| Formula | Symmetry | Case | Method | Remark | Transition level above valence band (0/-1) [eV] |
|---|---|---|---|---|---|
| cubic ordered Ga₀.₇₅Al₀.₂₅P | P4̄3m, no. 215 | Mn substitutional on Ga | ML-HSE | further charges may be stable | 0.34 |
| DySe2 | C2/m | As on Se's site | ML-HSE | further charges may be stable; 4f levels left out | 0.86 |